Approximate values from a learned model for possibly hypothetical materials (not simulated directly)

[ML-r²SCAN+rVV10] amorphous Si36.6Ca2.3O32.4N28.7 (remark: a learned potential made the glass): average cation coordination number = 4.1
[ML-r²SCAN+rVV10] a-Bi₂O₃-PbO-ZnO (28.1 mol% PbO and 23.7 mol% ZnO, balance Bi₂O₃) (remark: a learned potential made the glass): average cation coordination number = 4.5
[ML-r²SCAN+rVV10] amorphous Al20.3P11.7Na5.6O62.4 (remark: a learned potential made the glass): average cation coordination number = 4.4
[ML-r²SCAN+rVV10] amorphous Ga13.8Si10.8W5.7Ge3.4O66.3 (remark: a learned potential made the glass): average cation coordination number = 4.3
[ML-r²SCAN+rVV10] amorphous Sc32.9B11O36.4N19.6 (remark: a learned potential made the glass): average cation coordination number = 5.0
[ML-r²SCAN+rVV10] amorphous Hf30.3Si5Y3.5O31.8N29.4 (remark: a learned potential made the glass): average cation coordination number = 5.7
[ML-r²SCAN+rVV10] amorphous Cu95La5 oxide (remark: a learned potential made the glass): average cation coordination number = 4.7
[ML-r²SCAN+rVV10] amorphous In73Sc27 oxide (remark: a learned potential made the glass): average cation coordination number = 5.6
[ML-r²SCAN+rVV10] amorphous Si66Al25Y9 oxynitride with 28% N (remark: a learned potential made the glass): average cation coordination number = 4.3
[ML-r²SCAN+rVV10] amorphous Ga18.5Si11.3B7.9O62.3 (remark: a learned potential made the glass): average cation coordination number = 4.0
[ML-r²SCAN+rVV10] amorphous Si34.2Al9.1O5.7N51 (remark: a learned potential made the glass): average cation coordination number = 4.0
[ML-r²SCAN+rVV10] amorphous Si36.5Mg3.6O26.3N33.5 (remark: a learned potential made the glass): average cation coordination number = 4.1
[ML-r²SCAN+rVV10] amorphous La66C25Si9 oxynitride with 20% N (remark: a learned potential made the glass): average cation coordination number = 5.9
[ML-r²SCAN+rVV10] amorphous Nb19.3Ge10.8O69.9 (remark: a learned potential made the glass): average cation coordination number = 5.0
[ML-r²SCAN+rVV10] amorphous Sn44Al24In20Ga12 oxide (remark: a learned potential made the glass): average cation coordination number = 5.4
[ML-r²SCAN+rVV10] amorphous N92Ge8 oxide (remark: a learned potential made the glass): average cation coordination number = 4.2
[ML-r²SCAN+rVV10] amorphous Zr25.8Y5.6La3.5O65.2 (remark: a learned potential made the glass): average cation coordination number = 6.6
[ML-r²SCAN+rVV10] amorphous Al43.2O40.9N15.9 (remark: a learned potential made the glass): average cation coordination number = 4.3
[ML-r²SCAN+rVV10] amorphous Nb20.6Al11.1O68.3 (remark: a learned potential made the glass): average cation coordination number = 5.2
[ML-r²SCAN+rVV10] amorphous Ge12.8Sc11.4Nb9.4O66.3 (remark: a learned potential made the glass): average cation coordination number = 5.2
[ML-r²SCAN+rVV10] amorphous Ga39In35Sb13Si13 oxide (remark: a learned potential made the glass): average cation coordination number = 5.0
[ML-r²SCAN+rVV10] amorphous Si/Hf-doped MgO (11 cation % Si and 10 cation % Hf) (remark: a learned potential made the glass): average cation coordination number = 4.9
[ML-r²SCAN+rVV10] amorphous Ge15.8Zn12.8Si9O62.4 (remark: a learned potential made the glass): average cation coordination number = 4.2
[ML-r²SCAN+rVV10] amorphous (Ti0.84Si0.16)O2 (remark: a learned potential made the glass): average cation coordination number = 5.3